Estimated by a model fitted to DFT

| formula | case | theory | remark | result |
|---|---|---|---|---|
| 3C-SiC | Sn on the C sublattice with the In-on-Si substitution as its nearest neighbour | ML-estimated HSE06 | shallow levels aren't counted | energy of the +2/+1 transition below the conduction band bottom 2.12 eV |
| Ge-I | W-on-Ge substitution with Si at a site normally held by Ge as its nearest neighbour | ML-predicted HSE06 | shallow levels aren't counted | CBM-referenced depth of ε(+1/0) 0.21 eV |
| polar orthorhombic HfO2 | Lu_Hf substitution paired with an extra, interstitial F atom | ML-predicted HSE06 | shallow levels aren't counted | transition level below conduction band (-1/-2) 4.66 eV |
| sinoite (Si2N2O) | single Ca atom replacing Si as a nearest neighbour of Fe on the Si sublattice | ML-predicted HSE06 | shallow levels aren't counted | CBM-referenced depth of ε(0/-1) 5.18 eV |